Machine-learning estimates:

We ran ML-RPBE on the (10-11) surface plane of Bi2Sn2Te3 (bismuth tin telluride) (No. 166) and found that its adsorption energy of CO by RPBE is -0.1 eV.
When the interface of GaAs with Al0.75In0.25P on a (001) InP substrate is calculated with ML-HSE06 + SOC (remark: this method failed a lab check), the hole barrier from the first layer into the second is 0.7 eV.
We ran ML-DFT-HSE06 on an O-site vacancy (V_O) in CuAl5O8 (copper aluminum oxide) (No. 216) (remark: further charges may be stable) and found that its transition level above valence band (0/-1) is 2.4 eV.
When BaRa2Zn9O12 (barium radium zinc oxide) (No. 2) is calculated with ML-DFT-HSE06, the electronic permittivity is 3.7.
We ran ML-r²SCAN+U on CaZn3SnRe3O12 (R-3) and found that its shear modulus is 82 GPa.
When the Y-Mg-Ir compound Y4MgIr (No. 216) is calculated with ML-DFT-r2SCAN, the shear modulus is 25 GPa.
When the (10-12) surface of Cu6GeMoS8 (P63mc) is calculated with an ML model of the study of adsorption in HSE06+D4 (starting from r²SCAN's structures), the adsorption energy of S by HSE06+D4 is 0.3 eV.
When Zn on Sr's site in Sr9Li2Zn4O14 (C2/m) is calculated with ML-r²SCAN with HSE06 band edges (remark: further charges may be stable), the transition level above valence band (+1/0) is 0.8 eV.
We ran ML-r²SCAN with HSE06 band edges on N on S's site in Cd5OS4 (I-4m2) (remark: further charges may be stable) and found that its transition level above valence band (0/-1) is 1.0 eV.
When Pt (001) on top of MgTiO3 (10−14) is calculated with ML-r²SCAN+rVV10 with HSE06 band edges, the electron barrier is 1.9 eV.
When the interface of GaSb0.8125P0.1875 with CdSe on a (001) Al0.0625Ga0.9375Sb substrate is calculated with ML-HSE06 + SOC (remark: this method failed a lab check), the hole barrier from the first layer into the second is 1.4 eV.
We ran ML-r²SCAN+rVV10 on 2L-TaNiS2 (remark: this method failed a lab check) and found that its work of separation is 0.38 J/m².